Neural-network predictions for materials that may not exist (not simulated directly):

[ML-r2SCAN] LiP2 (#14) (remark: without LO-TO splitting): highest zone-center phonon frequency = 499 cm⁻¹
[ML-r²SCAN+rVV10] Sn3W4S11 (P-3) (remark: without LO-TO splitting): highest zone-center phonon frequency = 435 cm⁻¹
[ML-r²SCAN+rVV10] In2CuAgSe4 (#82) (remark: without LO-TO splitting): highest zone-center phonon frequency = 213 cm⁻¹
[ML-r2SCAN] Ga2Zn15Te3Se2S12 (#2) (remark: without LO-TO splitting): highest zone-center phonon frequency = 336 cm⁻¹
[ML-HSE06] SrTaO2N (Ama2) (remark: without LO-TO splitting): highest zone-center phonon frequency = 959 cm⁻¹
[ML-r2SCAN] Co2MgO4 (#10) (remark: without LO-TO splitting): highest zone-center phonon frequency = 653 cm⁻¹
[ML-r2SCAN] OsHfGe (#81) (remark: without LO-TO splitting): highest zone-center phonon frequency = 263 cm⁻¹
[ML-r²SCAN+rVV10] Cd4Si3Ag8GeTe16 (#44) (remark: without LO-TO splitting): highest zone-center phonon frequency = 369 cm⁻¹
[ML-r²SCAN+U] IrCoInO6 (#163) (remark: without LO-TO splitting): highest zone-center phonon frequency = 725 cm⁻¹
[ML-r²SCANh] Ge4Ta2O13 (#15) (remark: without LO-TO splitting): highest zone-center phonon frequency = 995 cm⁻¹
[ML-HSE06] CdZnK4Si6Se16 (#156) (remark: without LO-TO splitting): highest zone-center phonon frequency = 524 cm⁻¹
[ML-r2SCAN] GaKAs4 (#62) (remark: without LO-TO splitting): highest zone-center phonon frequency = 279 cm⁻¹